Th3Te2 [I4/mmm]
functional: ML-PBEsol+SOC
bulk resistivity at room temperature: 32.5 uOhm cm

C8Fe7Ni4Rh [P6_3/mmc]
functional: ML-r²SCAN
bulk resistivity at room temperature: 56 uOhm cm

Ba2Hg7 [P-3m1]
functional: ML-r²SCAN
bulk resistivity at room temperature: 86 uOhm cm

ScTe6Y [C2]
functional: ML-r²SCAN
bulk resistivity at room temperature: 59 uOhm cm

MnPd3Zn5Zr3 [Pmma]
functional: ML-PBEsol+SOC
bulk resistivity at room temperature: 79 uOhm cm

BaSb2 [P-3m1]
functional: ML-r²SCAN
bulk resistivity at room temperature: 85 uOhm cm

Sc2IrAg [P-6m2]
functional: ML-r²SCAN
bulk resistivity at room temperature: 21.0 uOhm cm

AlCa3Sc3 [Cmcm]
functional: ML-r²SCAN
bulk resistivity at room temperature: 97 uOhm cm

Al3Fe4Si [P1]
functional: ML-r²SCAN
bulk resistivity at room temperature: 85 uOhm cm

Sn3Sr3Zn2 [Cmcm]
functional: ML-r²SCAN
bulk resistivity at room temperature: 77 uOhm cm

B12Ta [Fm-3m]
functional: ML-r²SCAN
bulk resistivity at room temperature: 24.7 uOhm cm

Hf7CrSn2Mo4Pt [Pbcm]
functional: ML-r²SCAN
bulk resistivity at room temperature: 71 uOhm cm

Au3Sb4Te4Zn [P2_13]
functional: ML-r²SCAN
bulk resistivity at room temperature: 82 uOhm cm

Y4Cu7Ge8Au [R3m]
functional: ML-r²SCAN
bulk resistivity at room temperature: 28.8 uOhm cm

Ti15AlV3W4C12 [C2/m]
functional: ML-r²SCAN
bulk resistivity at room temperature: 50 uOhm cm

Ag3Ba6Ir [P2_1/c]
functional: ML-GGA-PBEsol
bulk resistivity at room temperature: 118 uOhm cm

Hf7Zn6 [Fmmm]
functional: ML-r²SCAN
bulk resistivity at room temperature: 78 uOhm cm

Mg6Nb4Ni4Ta5W [Pm]
functional: ML-r²SCAN
bulk resistivity at room temperature: 67 uOhm cm

AlBaPt [P2_13]
functional: ML-GGA-PBEsol
bulk resistivity at room temperature: 50 uOhm cm

Se3Ta2 [C2/m]
functional: ML-PBEsol+SOC
bulk resistivity at room temperature: 176 uOhm cm

Pt2Ta3 [P4/mbm]
functional: ML-GGA-PBEsol
bulk resistivity at room temperature: 53 uOhm cm

Al2B5Co12Dy2Ge12 [P3m1]
functional: ML-GGA-PBEsol
bulk resistivity at room temperature: 37.1 uOhm cm

GeIn2Ni3 [P-6m2]
functional: ML-r²SCAN
bulk resistivity at room temperature: 8.1 uOhm cm

Nb3Ta2W2 [P-62m]
functional: ML-r²SCAN
bulk resistivity at room temperature: 14.9 uOhm cm